Estimated by a model fitted to DFT

At the ML-HSE06 hybrid DFT level, Hf on Zr's site next to Mn on Zr's site in monoclinic ZrO2 in P21/c shows a pairing energy (Hf_Zr^0 + Mn_Zr^+1 → (Hf_Zr-Mn_Zr)^+1, > 0 is attractive) of 0.01 eV.
At the estimated HSE06 hybrid DFT level, a pair made of a scandium-on-hafnium substitution and a tantalum-on-hafnium substitution (Sc_Hf–Ta_Hf) in baddeleyite-type HfO2 shows a pairing energy (Sc_Hf^-1 + Ta_Hf^0 → (Sc_Hf-Ta_Hf)^-1, > 0 is attractive) of 0.06 eV.
According to estimated HSE06 hybrid DFT, a pair made of a substitutional indium impurity and a substitutional silicon impurity (In_Ge–Si_Ge) in diamond-cubic Ge has a pairing energy (In_Ge^-1 + Si_Ge^0 → (In_Ge-Si_Ge)^-1, > 0 is attractive) of 0 eV.
At the ML-estimated HSE06 hybrid DFT level, a pair made of a copper-on-zinc substitution and a lanthanum-on-zinc substitution (Cu_Zn–La_Zn) in wurtzite ZnO shows a pairing energy (neutral defects, > 0 is attractive) of 0.46 eV.
At the ML-HSE06 hybrid DFT level, a pair made of a sodium-on-silicon substitution and a sulfur-on-oxygen substitution (Na_Si–S_O) in alpha-quartz SiO2 in #154 shows a pairing energy (neutral defects, > 0 is attractive) of 4.66 eV.
At the ML-HSE06 hybrid DFT level, a pair made of a silicon-on-carbon antisite defect and nickel in an interstitial position (Si_C–Ni_i) in 4H-SiC in #186 shows a pairing energy (Si_C^+1 + Ni_i^+1 → (Si_C-Ni_i)^+2, > 0 is attractive) of 1.1 eV.
According to ML-estimated HSE06 hybrid DFT, a pair made of chlorine in an interstitial position and nitrogen in an interstitial position (Cl_i–N_i) in alpha-Al2O3 has a pairing energy (Cl_i^0 + N_i^-1 → (Cl_i-N_i)^-1, > 0 is attractive) of 0.8 eV.
At the ML-estimated HSE06 hybrid DFT level, a pair made of a fluorine-on-nitrogen substitution and iron in an interstitial position (F_N–Fe_i) in BN in #216 shows a pairing energy (EF at the CBM, > 0 is attractive) of 2.67 eV.
According to ML-HSE06 hybrid DFT, a pair made of a barium-on-gallium substitution and a tungsten-on-indium substitution (Ba_Ga–W_In) in InGaZnO4 in #10 (ordered arrangement of the alloy atoms) has a pairing energy (Ba_Ga^-1 + W_In^+1 → (Ba_Ga-W_In)^0, > 0 is attractive) of 0.39 eV.
According to ML-HSE06 hybrid DFT, a pair made of an aluminum-on-hafnium substitution and a magnesium-on-zirconium substitution (Al_Hf–Mg_Zr) in ordered Hf0.5Zr0.5O2 in #7 (ordered arrangement of the alloy atoms) has a pairing energy (neutral defects, > 0 is attractive) of 1.33 eV.
According to ML-estimated HSE06 hybrid DFT, interstitial C next to interstitial Co in C in Fd-3m has a pairing energy (C_i^0 + Co_i^0 → (C_i-Co_i)^0, > 0 is attractive) of 3.86 eV.
At the estimated HSE06 hybrid DFT level, Hf on Ti's site next to interstitial Cr in anatase TiO2 in I41/amd shows a pairing energy (Hf_Ti^0 + Cr_i^+4 → (Hf_Ti-Cr_i)^+4, > 0 is attractive) of 0.03 eV.
According to estimated HSE06 hybrid DFT, Fe on In's site next to Re on Ga's site in CuAu-I ordered InGaAs2 in P-4m2 (an ordered alloy) has a pairing energy (Fe_In^0 + Re_Ga^+1 → (Fe_In-Re_Ga)^+1, > 0 is attractive) of 0.38 eV.
According to estimated HSE06 hybrid DFT, a pair made of a beryllium-on-silicon substitution and an oxygen-on-germanium substitution (Be_Si–O_Ge) in zinc blende Si0.5Ge0.5 in #216 (ordered arrangement of the alloy atoms) has a pairing energy (Be_Si^-2 + O_Ge^+2 → (Be_Si-O_Ge)^0, > 0 is attractive) of 2.08 eV.
According to ML-predicted HSE06 hybrid DFT, a pair made of a barium-on-silicon substitution and the silicon vacancy (Ba_Si–V_Si) in beta-Si3N4 has a pairing energy (Ba_Si^-2 + V_Si^-2 → (Ba_Si-V_Si)^-4, > 0 is attractive) of 0.64 eV.
According to ML-HSE06 hybrid DFT, a pair made of a rhenium-on-gallium substitution and chlorine in an interstitial position (Re_Ga–Cl_i) in beta-Ga2O3 in #12 has a pairing energy (Re_Ga^0 + Cl_i^-1 → (Re_Ga-Cl_i)^-1, > 0 is attractive) of 0.72 eV.
At the ML-predicted HSE06 hybrid DFT level, a pair made of a tin-on-gallium substitution and carbon in an interstitial position (Sn_Ga–C_i) in wurtzite GaN in #186 shows a pairing energy (Sn_Ga^+1 + C_i^+1 → (Sn_Ga-C_i)^+2, > 0 is attractive) of -0.65 eV.
According to ML-HSE06 hybrid DFT, a pair made of a barium-on-silicon substitution and a carbon-on-silicon substitution (Ba_Si–C_Si) in hafnon (HfSiO4) has a pairing energy (Ba_Si^+1 + C_Si^+1 → (Ba_Si-C_Si)^+2, > 0 is attractive) of 1.64 eV.
According to ML-HSE06 hybrid DFT, a pair made of a selenium-on-oxygen substitution and a silicon-on-scandium substitution (Se_O–Si_Sc) in cubic Sc2O3 has a pairing energy (Se_O^+2 + Si_Sc^+1 → (Se_O-Si_Sc)^+3, > 0 is attractive) of 0.75 eV.
At the estimated HSE06 hybrid DFT level, a pair made of an iodine-on-tellurium substitution and a potassium-on-cadmium substitution (I_Te–K_Cd) in cubic CdTe shows a pairing energy (I_Te^+1 + K_Cd^-1 → (I_Te-K_Cd)^0, > 0 is attractive) of 0.61 eV.
At the ML-estimated HSE06 hybrid DFT level, a pair made of a zirconium-on-germanium substitution and the oxygen vacancy (Zr_Ge–V_O) in rutile GeO2 shows a pairing energy (Zr_Ge^0 + V_O^0 → (Zr_Ge-V_O)^0, > 0 is attractive) of 0.04 eV.
According to estimated HSE06 hybrid DFT, Br on N's site next to interstitial Li in wurtzite AlN in P63mc has a pairing energy (Br_N^0 + Li_i^-1 → (Br_N-Li_i)^-1, > 0 is attractive) of 0.96 eV.
At the estimated HSE06 hybrid DFT level, a pair made of a tellurium-on-oxygen substitution and a titanium-on-tin substitution (Te_O–Ti_Sn) in rutile SnO2 shows a pairing energy (Te_O^+6 + Ti_Sn^0 → (Te_O-Ti_Sn)^+6, > 0 is attractive) of 1.24 eV.
At the estimated HSE06 hybrid DFT level, a pair made of beryllium in an interstitial position and fluorine in an interstitial position (Be_i–F_i) in diamond cubic Si shows a pairing energy (Be_i^0 + F_i^+1 → (Be_i-F_i)^+1, > 0 is attractive) of 1.23 eV.